# Surrogate-model predictions for possibly hypothetical materials

Crystal & Method & Remark & Formation energy [eV per atom] \\
\hline
non-crystalline BaO-TiO$_2$-SiO$_2$ (molar ratio 66:25:9) & ML-r²SCAN+rVV10 & a learned potential made the glass & -3.24 \\
amorphous Si52Fe37B11 oxide & ML-r²SCAN+rVV10 & a learned potential made the glass & -2.66 \\
non-crystalline ZnO-ZrO$_2$-SiO$_2$ (molar ratio 67:24:9) & ML-r²SCAN+rVV10 & a learned potential made the glass & -2.35 \\
amorphous Sb18Sn12S10Se60 & ML-r²SCAN+rVV10 & a learned potential made the glass & -0.18 \\
non-crystalline Mo$_{51}$N$_{49}$ & ML-r2SCAN meta-GGA & a learned potential made the glass & -0.32 \\
non-crystalline In$_2$O$_3$-SnO$_2$-GeO$_2$-SiO$_2$ (molar ratio 44.9:30.4:15.9:8.7) & ML-r²SCAN+rVV10 & a learned potential made the glass & -1.85 \\
amorphous Hf73Al27 oxynitride with 82% N & ML-r²SCAN+rVV10 & a learned potential made the glass & -1.99 \\
amorphous As51Ga24S25 & ML-r²SCAN+rVV10 & a learned potential made the glass & -0.25 \\
non-crystalline Sb$_{59}$Te$_{21}$Ge$_{15}$Se$_5$ & ML-r²SCAN+rVV10 & a learned potential made the glass & 0.08 \\
amorphous Si67Mg27B6 oxynitride with 35% N & ML-r²SCAN+rVV10 & a learned potential made the glass & -2.24 \\
non-crystalline La$_{0.58}$Zr$_{0.42}$O$_{1.24}$N$_{0.31}$ & ML-r²SCAN+rVV10 & a learned potential made the glass & -3.26 \\
non-crystalline Nb$_2$O$_5$-WO$_3$-La$_2$O$_3$-ZrO$_2$ (molar ratio 22.4:37.8:17.5:22.4) & ML-r²SCAN+rVV10 & a learned potential made the glass & -3.00 \\
amorphous Y43Hf35In22 oxide & ML-r²SCAN+rVV10 & a learned potential made the glass & -3.38 \\
non-crystalline HfO$_2$-ZrO$_2$-Al$_2$O$_3$-TiO$_2$ (molar ratio 70.6:17.1:7:5.3) & ML-r²SCAN+rVV10 & a learned potential made the glass & -3.64 \\
non-crystalline Zr$_{55}$Si$_{34}$H$_{11}$ (mass density 2.212 g cm⁻³) & ML-r²SCAN+rVV10 & a learned potential made the glass & -0.54 \\
non-crystalline N$_{58}$Si$_{42}$ (mass density 2.833 g cm⁻³) & ML-r²SCAN+rVV10 & a learned potential made the glass & -1.02 \\